Values estimated by a neural network for real and hypothetical materials.

ML-r²SCAN+rVV10 predicts that Cu1 I4 Rb1 (space group P1) has an electron band mass of 0.77 mₑ.